| crystal | symmetry | theory | shear modulus [GPa] |
|---|---|---|---|
| CsAgPt3 | I4/mcm | ML-r²SCAN | 31.3 |